# ML estimates

We ran ML-r2SCAN+rVV10 on Al(100) [Fm3̄m] on top of BaSnF₆(011̄2) [R3̄], lattice match 3 and found that its shortest nearest-neighbor distance across the interface is 1.84 Å.
When NiAl(110) [Pm3̄m] on top of Bi₂MgO₆(110) [P4₂/mnm] is calculated with ML-r2SCAN+rVV10, the shortest nearest-neighbor distance across the interface is 1.73 Å.
When Fm-3m SrF2(111) on Fm-3m PbS(111) is calculated with ML-r2SCAN+rVV10, the shortest nearest-neighbor distance across the interface is 2.83 Å.
When BiOCl(001) [P4/nmm] on top of CuBSe₂(110) [I4̄2d] is calculated with ML-r2SCAN+rVV10, the shortest nearest-neighbor distance across the interface is 3.26 Å.
When IrO₂(101) [P4₂/mnm] on top of CaSnO₃(100) [Pnma] is calculated with ML-r2SCAN+rVV10, the shortest nearest-neighbor distance across the interface is 1.97 Å.
We ran ML-r2SCAN+rVV10 on LaAlO₃(101̄4) [R3̄c] on top of Zn₂PN₃(100) [Cmc2₁] and found that its shortest nearest-neighbor distance across the interface is 1.91 Å.
We ran ML-r2SCAN+rVV10 on BiInO₃(100) [Pna2₁] on top of MgF₂(110) [P4₂/mnm] and found that its shortest nearest-neighbor distance across the interface is 2.02 Å.
We ran ML-r2SCAN+rVV10 on Li(100) [Im3̄m] on top of NbIr₃(100) [Pm3̄m] and found that its shortest nearest-neighbor distance across the interface is 2.56 Å.